Estimates for ideal, clean interfaces

Calculations on a film of D019 Ti$_{3}$Al (0001) on monoclinic NbTe$_{2}$ (20-1) with ML-predicted r²SCAN+rVV10 yield a work of separation per unit area of 1.82 J/m2.

Calculations on a film of fcc Cu (100) on cubic SrZrO$_{3}$ (100) with ML-predicted r²SCAN+rVV10 (remark: this method failed a lab check: work of separation) yield a work of separation per unit area of 1.39 J/m2.

With ML-predicted r²SCAN+rVV10, we obtain for a film of anosovite-type Ta$_{3}$N$_{5}$ (110) on trigonal SrSb$_{2}$O$_{6}$ (10-12) a work of separation per unit area of 1.6 J/m2.

Calculations on a film of monoclinic Ni$_{3}$Sn$_{4}$ (001) on CsCl-type HoMg (110) with ML-predicted r²SCAN+rVV10 yield a work of separation per unit area of 2.45 J/m2.

Calculations on a film of cubic CsHgF$_{3}$ (100) on rhombohedral ScCl$_{3}$ (0001) with ML-predicted r²SCAN+rVV10 yield a work of separation per unit area of 0.27 J/m2.

With ML-predicted r²SCAN+rVV10, we obtain for a film of FeB-type TiB (210) on B2 TbZn (100) a work of separation per unit area of 3.06 J/m2.

Calculations on Fm-3m Ar(111) on P42/mnm FeGa3(001) with ML-predicted r²SCAN+rVV10 yield a work of separation per unit area of 0.2 J/m2.

Calculations on a film of cubic ScS (100) on cubic ScPd$_{3}$ (100) with ML-predicted r²SCAN+rVV10 yield a work of separation per unit area of 2.32 J/m2.

Calculations on P-62m TaN(10-11) on P63/mmc Ti2AlC(0001) with ML-predicted r²SCAN+rVV10 yield a work of separation per unit area of 4.21 J/m2.

With ML-predicted r²SCAN+rVV10, we obtain for Ag (001)/NaTaO$_{3}$ (010) (remark: this method failed a lab check: a work of adhesion's change between two substrates) an interface separation energy of 0.57 J/m2.

With ML-predicted r²SCAN+rVV10, we obtain for P4/mbm Nb3B2(100) on Fm-3m Cu(100) a work of separation per unit area of 3.27 J/m2.

Calculations on a film of orthorhombic CaAg (111) on zircon-type NbBO$_{4}$ (110) with ML-predicted r²SCAN+rVV10 (remark: this method failed a lab check: work of separation) yield a work of separation per unit area of 1.61 J/m2.

Calculations on a film of hexagonal VP (10-10) on orthorhombic Mg$_{2}$SiO$_{4}$ (100) with ML-predicted r²SCAN+rVV10 (remark: this method failed a lab check: work of separation) yield a work of separation per unit area of 0.53 J/m2.

Calculations on a film of cubic Fe (110) on cotunnite-type BaH$_{2}$ (001) with ML-predicted r²SCAN+rVV10 (remark: this method failed a lab check: work of separation) yield a work of separation per unit area of 1.2 J/m2.

Calculations on Fm-3m Cu(100) on P-3m1 SrZn2As2(10-11) with ML-predicted r²SCAN+rVV10 (remark: this method failed a lab check: work of separation) yield a work of separation per unit area of 1.44 J/m2.

With ML-predicted r²SCAN+rVV10, we obtain for a film of hexagonal Ti$_{2}$InN (0001) on B35 CoSn (10-10) a work of separation per unit area of 4.29 J/m2.

With ML-predicted r²SCAN+rVV10, we obtain for a film of cubic Si (100) on orthorhombic Rb$_{2}$Se$_{3}$ (010) a work of separation per unit area of 0.82 J/m2.

Calculations on a film of B2 NdZn (100) on orthorhombic CsS (010) with ML-predicted r²SCAN+rVV10 (remark: this method failed a lab check: work of separation) yield a work of separation per unit area of 1.31 J/m2.

With ML-predicted r²SCAN+rVV10, we obtain for P63/mmc Tl(0001) on P-6m2 TaN(10-11) a work of separation per unit area of 2.17 J/m2.

With ML-predicted r²SCAN+rVV10, we obtain for a film of tetragonal Ti$_{5}$Te$_{4}$ (100) on cubic YB$_{6}$ (111) a work of separation per unit area of 0.58 J/m2.

With ML-predicted r²SCAN+rVV10, we obtain for a film of D8m W$_{5}$Si$_{3}$ (101) on cubic GaSb (110) (remark: this method failed a lab check: work of separation) a work of separation per unit area of 2.06 J/m2.

Calculations on Re(0001) on OsB2(210) (ruthenium diboride structure) with ML-predicted r²SCAN+rVV10 (remark: this method has passed no lab check, and failed one on pairs that react) yield an interface separation energy of 4.27 J/m2.

Calculations on a film of hexagonal PdTe (10-10) on tetragonal Pt$_{2}$Si (112) with ML-predicted r²SCAN+rVV10 yield a work of separation per unit area of 1.92 J/m2.

With ML-predicted r²SCAN+rVV10, we obtain for P4/mbm Nb3Si2(110) on Pnma BaCl2(100) (remark: this method failed a lab check: work of separation) a work of separation per unit area of 1.02 J/m2.

Calculations on P-6m2 LiPd(10-11) on I41/a CaZnF4(101) with ML-predicted r²SCAN+rVV10 (remark: this method failed a lab check: work of separation) yield a work of separation per unit area of 1.98 J/m2.

With ML-predicted r²SCAN+rVV10, we obtain for a film of monoclinic CoGe (100) on polar orthorhombic ZrO$_{2}$ (100) (remark: this method failed a lab check: work of separation) a work of separation per unit area of 1.03 J/m2.

With ML-predicted r²SCAN+rVV10, we obtain for Fm-3m Ag(100) on Fd-3m HfW2(100) a work of separation per unit area of 3.16 J/m2.

Calculations on Fm-3m Cu(111) on Pm-3m ThRh3(111) with ML-predicted r²SCAN+rVV10 yield a work of separation per unit area of 3.33 J/m2.

Calculations on a film of body-centered cubic Nb (110) on CuAu-I-type MnPt (001) with ML-predicted r²SCAN+rVV10 yield a work of separation per unit area of 4.21 J/m2.

Calculations on Fm-3m Cu(111) on Fm-3m Ir(110) with ML-predicted r²SCAN+rVV10 yield a work of separation per unit area of 4.32 J/m2.

With ML-predicted r²SCAN+rVV10, we obtain for a film of orthorhombic CaTi$_{2}$O$_{4}$ (001) on hexagonal Zr (10-11) a work of separation per unit area of 2.75 J/m2.

Calculations on a film of cubic FeRh (100) on tetragonal Zr$_{3}$Te (110) with ML-predicted r²SCAN+rVV10 yield a work of separation per unit area of 4.13 J/m2.